formula; symmetry; system; functional; remark; result
WNaO₃(10-13); P6₃/mmc; -; ML-r2SCAN; -; WF 3.8 eV
Al₃MnTi₆; P2₁/m; Al and Ti on each other's sites, charge: 0; ML-r2SCAN; -; close anti-site pair energy 0.2 eV
ZrTe₂ (0001)/tetragonal HfO₂ (100) Schottky contact; -; -; ML-r2SCAN+rVV10 with HSE06 band edges; this method failed a lab check; n-type Schottky barrier height 4.4 eV
HfNi2Si2 on ZnO(000-1); -; -; ML-r2SCAN with HSE06 band edges; this method failed a lab check; n-type Schottky barrier height -0.2 eV
GaAs (110) deposited on Cu₃NbSe₄ (110); -; -; ML-r2SCAN+rVV10 with HSE06 band edges; -; VBM of GaAs relative to Cu₃NbSe₄ 0.5 eV
a-NbSiLaOx (Nb:Si:La = 68:24:8); -; -; ML-r2SCAN; a learned potential made the glass; static dielectric constant 16
PbMo₂(100); P2₁/m; -; an ML model of the study of adsorption in HSE06 (starting from r2SCAN+rVV10's structures); -; HSE06 adsorption energy of S -0.2 eV
Ca4As2Se; Fd-3m; -; ML-r2SCAN+rVV10; -; electron effective mass m* 0.5 m0